Surrogate-model predictions

According to ML-estimated DFT-HSE06, S(i) diffusion in orthorhombic YF3 (2- charge state) has a migration barrier of 1.07 eV.
According to estimated DFT-r2SCAN, Bi(i) diffusion in cuprite Cu2O (1+ charge state) has a migration barrier of 0.48 eV.
At the surrogate DFT-r2SCAN level, N(i) diffusion in zincblende CdTe (3- charge state) shows a migration barrier of 1.29 eV.
At the ML-estimated DFT-r2SCAN level, the copper–vacancy pair moving on the silicon sublattice in orthorhombic NiSi shows a migration barrier of 1.66 eV.
At the ML-predicted DFT-HSE06 level, As migration by the vacancy mechanism in Ga2O3 in C2/m (β-phase, on Ga's site, paired with a vacancy of Ga, charge -1) shows a migration barrier of 3.27 eV.
According to ML-DFT-r2SCAN, Pd(i) diffusion in bulk 2H-WS2 (neutral charge state) has a migration barrier of 1.15 eV.
According to ML-estimated DFT-HSE06, P(i) diffusion in ordered crystalline ZnGaInO4 (3+ charge state) has a migration barrier of 1.79 eV.
At the estimated DFT-r2SCAN level, Te migration by the interstitial mechanism in TiO2 in P42/mnm (rutile, charge +6) shows a migration barrier of 1.85 eV.
According to ML-DFT-r2SCAN, interstitial vanadium diffusion in monoclinic ZrO2 (5+ charge state) has a migration barrier of 2 eV.
At the ML-predicted DFT-HSE06 level, Cr(i) diffusion in rutile SnO2 (2+ charge state) shows a migration barrier of 0.75 eV.
At the ML-estimated DFT-HSE06 level, Pd(i) diffusion in garnet Al5Y3O12 (neutral charge state) shows a migration barrier of 0.57 eV.
At the estimated DFT-r2SCAN level, I migration by the interstitial mechanism in GaAs in F-43m (zinc-blende, charge -1) shows a migration barrier of 0.92 eV.
According to surrogate DFT-r2SCAN, As(i) diffusion in rutile GeO2 (1+ charge state) has a migration barrier of 0.91 eV.
At the ML-estimated DFT-HSE06 level, In(i) diffusion in 4H-SiC (1+ charge state) shows a migration barrier of 2.29 eV.
At the ML-DFT-r2SCAN level, the arsenic–vacancy pair moving on the phosphorus sublattice in zincblende GaP (1- charge state) shows a migration barrier of 2.72 eV.
At the estimated DFT-HSE06 level, Lu(i) diffusion in corundum Al2O3 (1+ charge state) shows a migration barrier of 2.3 eV.